Crystal; Symmetry; Theory; Refractive index at 589 nm
Fr2SeBr4Cl2; I4/mmm; ML-r2SCAN+rVV10 shifted to the HSE06 gap; 2.47
MnCa5Cl12; C2/m; ML-r2SCAN+U shifted to the HSE06 gap; 1.70